Calculated results with some random noise added

HfO2 [Pca21], Ti_Hf substitution next to an extra, interstitial H atom
functional: approximate HSE06
association energy for Ti_Hf(-1) + H_i(-1) → Ti_Hf–H_i(-2): -0.44 eV